BiGa3(BO3)4 in R32, No. 155 / ML-DFT (r2SCAN) / formation energy per atom -2.26 eV/atom